Machine-learning estimates, not calculations

| formula | system | theory | remark | transition level above valence band (0/-1) [eV] |
|---|---|---|---|---|
| α-Al2O3 | interstitial Fe in the first coordination shell of substitutional Be on the Al site | ML-HSE06 | shallow levels aren't counted | 5.61 |